Properties predicted by machine learning for real and hypothetical materials:

formula, symmetry, system, theory, remark, result
interface between Mn3Ca and amorphous HfO2, -, -, ML-DFT-r2SCAN, a learned potential made the glass, unrelaxed work of separation 2.66 J m⁻²
amorphous Ge29S36Si30Se5, -, -, ML-DFT-r2SCAN, a learned potential made the glass, static relative permittivity 11.0
trigonal WF6, "P-3m1, no. 164", -, ML-r²SCAN and r²SCAN+rVV10, -, high-frequency dielectric constant 2.28
AlSiTe3, P-31m, -, ML-DFT-r2SCAN, -, high-frequency dielectric constant ε_∞ (r2SCAN) 9.5
non-crystalline Al0.22Se0.78, -, -, ML-r²SCAN with HSE06's shift, a learned potential made the glass; this method failed a lab check, predicted band gap energy by the Tauc method 1.55 eV
monoclinic CrPb2F7, "P2_1/c, no. 14", (110) surface, ML-r²SCAN+U, -, E_surf 0.40 J m⁻²
GaAs/Al0.5625Ga0.4375As0.4375Sb0.5625 heterojunction grown on InP(110), -, -, ML-HSE06 + spin-orbit coupling, this method failed a lab check, ΔE_v (GaAs relative to Al0.5625Ga0.4375As0.4375Sb0.5625) -0.08 eV
orthorhombic USe2C3, "Fddd, no. 70", "neutral C vacancy, C-rich regime", ML-DFT-r2SCAN, -, formation enthalpy 1.23 eV
orthorhombic CuCd2Mn3Th2Se10, "Pbcm, no. 57", -, ML-DFT-r2SCAN, without LO-TO splitting, highest optical phonon frequency at Γ 235 cm-1
tetragonal Cu5Pd6Sb, "P4/mmm, no. 123", -, ML-DFT-r2SCAN, -, r2SCAN plasma frequency 4.82 eV
cubic KMgH3 (110)/trigonal ZrS2 (0001), -, -, ML-r²SCAN+rVV10, this method failed a lab check, work of separation W_sep 0.35 J m⁻²
non-crystalline Ti0.64Y0.26Ta0.1O1.92, -, -, ML-DFT-r2SCAN, a learned potential made the glass, static relative permittivity 26.3